Estimates, from a fitted model

Columns: ML-estimated lattice constant [Å]; ML-estimated θ_D [kelvin]; ML-estimated enthalpy of formation from the elements [eV/atom]; ML-estimated heat conductivity [W/(m K)]
I41/amd Al2SnB2O6H2: 9.00 410 -2.3 3.2
Ho₂₆Ru₇.₉₄Rh₀.₀₆In₉ (No. 127): 12.43 212 -0.54 1.0
Im-3m Re3P7: 6.44 530 -0.46 15
Eu₂SeN₂ (No. 139): 4.202 278 -1.5 3.9
WNbC₂ (No. 225): 3.770 622 -0.37 35
P63cm LuFe0.67Co0.33O3: 6.127 420 -2.8 4.5
CrY₂AsO₇ (No. 227): 8.84 568 -2.9 3.2
SnCu₂La₂ (No. 127): 7.74 227 -0.47 10
ScSi₂Ni₂ (No. 139): 3.805 459 -0.76 36
P63/mmc LaGe3Pt: 4.461 276 -0.79 22
InRbO₂ (No. 166): 3.365 362 -1.8 4.2
AgZn₂AlTe₄ (No. 121): 6.112 205 -0.50 1.8
CsB₆Cl₆ (No. 205): 10.96 188 -0.9 1.4
Cu₀.₄Zn₀.₆Cr₂Se₄ (No. 227): 10.90 265 -0.72 2.4
CdSb₂ (No. 96): 7.96 175 -0.04 1.8
Ge₆Pd₇Pt₁₆ (No. 225): 6.095 221 -0.35 14
AlFeGeTi (No. 216): 6.72 470 -0.47 9
Sc₆K₃ClO₁₀ (No. 160): 6.38 510 -3.4 3.2
R-3m Fe2I2N: 4.083 179 -0.25 3.4
CaBRu (No. 129): 4.428 336 -0.38 14
Al₅F₆ (No. 88): 7.93 469 -2.7 3.2
P-62m PrPdGa: 7.26 207 -0.9 8
RuFeO₄ (No. 136): 4.539 561 -1.3 12
NiCuLi₂C₆N₆ (No. 225): 8.37 300 0.03 3.0